1. Ca$_{9}$La$_{12}$In$_{4}$Ni$_{3}$ (space group Amm2, #38): ML-r2SCAN plasma energy ħω_p 1.38 eV
2. Ba$_{2}$Hf$_{5}$Zr$_{7}$N$_{8}$ (space group Cmmm, #65): ML-r2SCAN r2SCAN plasma frequency 2.79 eV